Approximate values: calculated results with some random noise added.

For the binding energy (positive if they attract) (Cl_O(-1) + Na_Cu(0) → Cl_O–Na_Cu(-1)) of a Cl-on-O substitution next to a Na-on-Cu substitution in cuprite cuprous oxide (remark: Cl_O–Na_Cu(-1) has rearranged away from the named sites; the host may rearrange around Cl_O(-1)), approximate hybrid DFT (HSE06) yields 0.29 eV.
In this work, the top of the highest hop in which the guest moves for vacancy-mediated Sn diffusion on the Al sublattice in aluminum nitride (q = -2) at the approximate hybrid DFT (HSE06) level is about 1.6 eV.
With the approximate LDA (Quantum ESPRESSO, on a learned potential's structure) functional, the segregation energy per defect for a Σ13(320) grain boundary in Mo, second form, with C in hole 1 and C in hole 2 and H in hole 3 works out to about -1.85 eV.
Applied to an Al-on-Ga substitution next to a C-on-N substitution in gallium nitride, approximate hybrid DFT (HSE06) gives the transition level above valence band (+3/0) as about 0.65 eV.
Using approximate DFT (r2SCAN), we find that the segregation energy per defect for the 2× supercell of a Σ27(115) Cu GB with S_Cu at the large-volume site is about -0.15 eV.
As for In2O3(100) deposited on PbTe(100), the conduction offset (film less substrate) with approximate r2SCAN+rVV10 with HSE06 band edges comes out at -0.52 eV.
For a Mo0.5W0.5S2/ZrS2 heterobilayer (remark: this method failed a lab check: barrier for holes), approximate r2SCAN+rVV10 with HSE06 band edges gives the hole barrier from the lower sheet into the upper as -0.6 eV.
Going by approximate DFT (r2SCAN), the upper bound on the migration barrier (in all three dimensions) for Hf diffusing interstitially in α-quartz germanium dioxide (q = +2) (remark: The program warned of excitonic_instability at the lowest form or on the highest hop, so an electronic state may not be the lowest; At the highest saddle the closed shell isn't the lowest electronic state) should be 2.32 eV.
Using approximate DFT (r2SCAN), we find that the migration barrier (within the (0 0 1) plane) for Zr migration by the interstitial mechanism in InGaAs2 (P-4m2, ordered zinc-blende, charge +2) is about 0.7 eV.
Within the approximate DFT (r2SCAN) approximation, the free energy of segregation to grain boundaries for Ge in Co at 700 K takes the value -0.56 eV.
For Li as an interstitial at the interface of GaAs on Ge(110) (1.46×10¹⁴ per cm²), the segregation energy (from the interior of Ge) expected from approximate hybrid DFT (HSE06) is 0.00 eV.
The entry for arsenic replacing silicon at site 1 (surrounded by 1 Ge and 3 Si) in atomic layer 4 of sample 4 of an amorphous Ti0.33(Si,Ge)0.67 contact on Si0.5Ge0.5 records the approximate r2SCAN (VASP, relaxed) shift of the electron barrier as about -0.72 eV.
Evaluating the segregation energy (from the interior of GaN) for the Sc-on-Al or Sc-on-Ga substitutional defect at the interface of AlN on (0001) GaN (2.85×10¹⁴ per cm²) with approximate DFT (r2SCAN) gives about -0.05 eV.
As for vacancy-mediated Ga diffusion on the Ni sublattice in orthorhombic nickel monosilicide, the migration barrier (along [0 1 0]) with approximate DFT (r2SCAN) comes out at about 2.66 eV.
Here the segregation energy from the bulk for In-doped a-Ti0.50Si0.50/Si contact sample 25 (dopant on Si site 2, layer 1, coordination: 1 Ti + 3 Si) is given by approximate r2SCAN (VASP, relaxed, spin orbit: False) as about -1.81 eV.
The approximate DFT (r2SCAN) value of the upper bound on the migration barrier (in all three dimensions) for Ga diffusing interstitially in ordered ferroelectric HZO (q = +3) is about 3.81 eV.
Question: For Cl_i at the Ge/Si0.25Ge0.75(001) heterointerface (1.59×10¹⁴ per cm²) (remark: another sort of site lies lower; the alloy is an ordered stand-in), what is the segregation energy (from the interior of Ge) in approximate DFT (r2SCAN)? Answer: -0.15 eV.
In the approximate DFT (r2SCAN) description of a Σ5(210) GB in Mo with S substituted at the compressed site, the segregation energy per defect is -2.53 eV.
